Estimates for ideal, clean interfaces

surrogate r2SCAN+rVV10 run on cubic PrMg(110)/monoclinic SrNb2O6(010) (remark: this method failed a lab check: work of separation) finished: work of separation = 1.67 J/m²
surrogate r2SCAN+rVV10 run on P6/mmm TiB2(10-11) on Cmcm NbB(111) finished: work of separation = 5.13 J/m²
surrogate r2SCAN+rVV10 run on P63/mmc MoSe2(0001) on P-6m2 GaSe(0001) finished: work of separation = 0.28 J/m²
surrogate r2SCAN+rVV10 run on Pd(111) bonded to ScB2(10−11) (remark: this method has passed no lab check, and failed one on pairs that react) finished: work of separation = 3.94 J/m²
surrogate r2SCAN+rVV10 run on Im-3m Ta(111) on Pm-3m NbIr3(111) finished: work of separation = 4.87 J/m²
surrogate r2SCAN+rVV10 run on tetragonal MoO2(100)/tetragonal VNi3(112) finished: work of separation = 2.52 J/m²
surrogate r2SCAN+rVV10 run on Pm-3m ScPt3(110) on Pm-3m TiIr3(100) finished: work of separation = 4.99 J/m²
surrogate r2SCAN+rVV10 run on rhombohedral Y2C(0001)/tetragonal TiAl(101) finished: work of separation = 2.59 J/m²
surrogate r2SCAN+rVV10 run on orthorhombic CuTe(001)/trigonal Te(10-10) (remark: this method failed a lab check: work of separation) finished: work of separation = 0.26 J/m²
surrogate r2SCAN+rVV10 run on cubic TmAu(100)/cubic Cu3NbS4(110) (remark: this method failed a lab check: work of separation) finished: work of separation = 2.01 J/m²
surrogate r2SCAN+rVV10 run on Pm-3m NbIr3(110) on I-4 Cu2ZnSnSe4(100) (remark: this method failed a lab check: work of separation) finished: work of separation = 2.87 J/m²
surrogate r2SCAN+rVV10 run on Ni(001) on N-ended Ta2N(−12−11) (ε-Fe2N structure) (remark: this method has passed no lab check, and failed one on pairs that react) finished: work of separation = 4.21 J/m²
surrogate r2SCAN+rVV10 run on P63/mmc TaS2(0001) on Pnma LaScO3(001) (remark: this method failed a lab check: work of separation) finished: work of separation = 0.7 J/m²
surrogate r2SCAN+rVV10 run on tetragonal Nb5Si3(110)/orthorhombic CuSe2(010) finished: work of separation = 3.7 J/m²
surrogate r2SCAN+rVV10 run on hexagonal Mg(10-10)/cubic TiW(100) [bcc (100)] finished: work of separation = 2.34 J/m²
surrogate r2SCAN+rVV10 run on tetragonal Nb3B2(111)/tetragonal Nb3Si2(100) finished: work of separation = 4.49 J/m²
surrogate r2SCAN+rVV10 run on tetragonal Mn2Au(001)/cubic Pb(111) finished: work of separation = 1.94 J/m²
surrogate r2SCAN+rVV10 run on cubic Fe3Al(110)/trigonal Ta2C(0001) finished: work of separation = 4.8 J/m²
surrogate r2SCAN+rVV10 run on cubic ThRh3(100)/orthorhombic ZrSi(010) finished: work of separation = 4.99 J/m²
surrogate r2SCAN+rVV10 run on cubic NdPdBi(110)/tetragonal SrS2(112) finished: work of separation = 1.3 J/m²
surrogate r2SCAN+rVV10 run on Fm-3m GeTe(100) on Fm-3m PbS(111) finished: work of separation = 0.3 J/m²
surrogate r2SCAN+rVV10 run on Pt(111) bonded to LaGaO3(010) (remark: this method failed a lab check: a work of adhesion's change between two substrates) finished: work of separation = 2.03 J/m²
surrogate r2SCAN+rVV10 run on hexagonal Hf(10-10)/trigonal BeF2(10-10) (remark: this method failed a lab check: work of separation) finished: work of separation = 1.45 J/m²
surrogate r2SCAN+rVV10 run on tetragonal TaRu(111)/rhombohedral CdCl2(0001) (remark: this method failed a lab check: work of separation) finished: work of separation = 0.66 J/m²